Rh2In3Sb (rhodium indium antimonide) (Pn-3m, no. 224) by ML-r2SCAN meta-GGA -> plasma frequency 5.03 eV
V5RhAuC3 (vanadium rhodium gold carbide) (R-3m, no. 166) by ML-r2SCAN meta-GGA -> plasma frequency 3.61 eV
TiNbSe4 (C2/m) by ML-r²SCAN+rVV10 -> plasma frequency 3.51 eV
La2ZrCo20Au intermetallic (P6_3/mcm, no. 193) by ML-r2SCAN meta-GGA -> plasma frequency 2.99 eV